Estimates from a network trained on simulations for real and hypothetical materials:

[ML-HSE06] HfZrTeSO6 (C2/m), (001) surface, from the bulk band edges: ionisation energy = 6.84 eV